Surrogate-model predictions

With ML-predicted r2SCAN+rVV10, we obtain for Tb(0001) with a ZrB₁₂(100) overlayer an ideal work of separation of 4.2 J m⁻². With ML-predicted r2SCAN+rVV10, we obtain for IrSi(011) with an Y₃Ge₄(001) overlayer an ideal work of separation of 2.8 J m⁻².